Predictions of a model fitted to DFT (not simulated directly):

Task: estimate the ML-HSE06, on the structure from r²SCAN, of the electrons alone, at long wavelengths result for Na₂MnSnO₄ in Pc, No. 7.
Answer: real part of the refractive index 1.73

Q: What does ML-HSE06 give for RbBaPS₄ in Pmmm, No. 47?
A: The real part of the refractive index is 1.94.

Q: What does ML-r2SCAN give for Ag₂CdSnSe₂Te₂ in Fmm2, No. 42?
A: The real part of the refractive index is 3.27.

Task: estimate the ML-r2SCAN result for Gd₂Fe₂ in P6̄2m, No. 189.
Answer: real part of the refractive index 3.75

Task: estimate the ML-r²SCAN and HSE06 result for ZnAuF6 in R-3.
Answer: real part of the refractive index 1.82

Q: What does ML-HSE06, of the electrons alone, at long wavelengths give for Ni₂Ti₃Lu₂O₁₂ in P1̄, No. 2?
A: The real part of the refractive index is 2.39.

Task: estimate the ML-HSE06 result for Ba₃SrNb₄O₁₄ in P1, No. 1.
Answer: real part of the refractive index 2.12

Q: What does ML-HSE06 give for Tl2Ti2O5 in Pbam?
A: The real part of the refractive index is 2.39.

Task: estimate the ML-r2SCAN result for MgZnSeO in P3̄1c, No. 163.
Answer: real part of the refractive index 2.30

Q: What does ML-HSEsol, of the electrons alone, at long wavelengths give for InBiAsN in P6₃, No. 173?
A: The real part of the refractive index is 3.79.

Q: What does ML-r2SCAN give for CaZnSeS in R3m, No. 160?
A: The real part of the refractive index is 2.24.

Task: estimate the ML-r²SCAN, of the electrons alone, at long wavelengths result for Ca₂Si₃Sb₂O₁₃ in Imma, No. 74.
Answer: real part of the refractive index 1.75